These calculated values have been blurred a little, so none is exact

With approximate hybrid DFT (HSE06), we obtain for a silicon–carbon defect pair (Si_Hf–C_O) in monoclinic HfO2 in P2_1/c (remark: C_O–Si_Hf(+6) has rearranged away from the named sites; C_O–Si_Hf(+6) may not be converged) a (+6/+4) transition level below the conduction band of 3.17 eV.